ML estimates for known or invented materials

crystal	space group	system	functional	remark	result
intermetallic ScPd₂In₂	Pmn2₁	-	ML-GGA-PBEsol	-	room-temperature resistivity 25.7 micro-ohm cm
cobalt palladium selenide Co₃PdSe₈	C2/m	(111) facet	ML-r2SCAN+rVV10	-	surface formation energy 0.68 J/m²
F-43m InP(111)A on Pmc21 AlGaN2(100) [wurtzite (11-20)]	-	-	ML-r2SCAN+rVV10	this method failed a lab check	interface separation energy 1.44 J/m²
CaF₄₄In₇Tl₇Zn₇	Imma	temperature: 300 K	ML-r²SCAN	-	isotopically pure lattice thermal conductivity 0.69 W/m·K
ZrGe/β-Ga₂O₃(001) stack	-	-	ML-r2SCAN with HSE06 band edges	this method failed a lab check	Schottky barrier Φn -0.01 eV
Sc5Si3 on AlN(000-1)	-	-	ML-r²SCAN	-	interfacial energy γ 1.62 J/m²
CuHfTaTe5	P21/c	-	ML-r2SCAN+rVV10	-	formation enthalpy -0.54 eV/atom
YCu2Al5	Immm	(011) surface	an ML model of the study of adsorption in HSE06 (starting from r2SCAN's structures)	-	ΔE_ads(CO) at the HSE06 level -0.97 eV